Properties predicted by machine learning (not calculations).

When Ca₂MnVO₆ (space group P1̄) is calculated with ML-r2SCAN+U, the shear modulus is 87 GPa.